ordered BSe0.5S0.5 [#156], (10-12) slab, from the bulk band edges by ML-DFT (r2SCAN) -> VBM depth below vacuum 5.48 eV
MgS1−xTex (x = 0.1875)/GaAs, coherently strained to (001)-oriented GaAs by ML-HSE06 with spin–orbit coupling (remark: this method failed a lab check) -> conduction band offset ΔE_c (positive if lower in MgS0.8125Te0.1875) -0.51 eV
MnSnSb2O8 [#65], (010) slab by ML-DFT (r2SCAN) -> specific surface energy 0.74 J m-2
TlMnMoF6 [#163] by ML-r2SCAN+U -> enthalpy of formation -2.66 eV/atom
GaAs1−xSbx (x = 0.6875)/Al0.625Ga0.375As0.1875Sb0.8125, coherently strained to (001)-oriented InP by ML-HSE06 with spin–orbit coupling (remark: this method failed a lab check) -> conduction band offset ΔE_c (positive if lower in GaAs0.3125Sb0.6875) 0.34 eV
ordered GaSb0.2As0.8 [#36], point defect V_As by ML-DD-RSH-CAM (remark: further charges may be stable) -> (0/-1) charge transition level above the VBM 0.66 eV
Ce(111) on Mo-ended Mo2B(001) (CuAl2 structure) by ML-r2SCAN+rVV10 (remark: this method failed a lab check) -> work of interfacial separation per unit area 3.58 J m-2
MoTc5 [#194] by ML-DFT (r2SCAN) -> B_0 320 GPa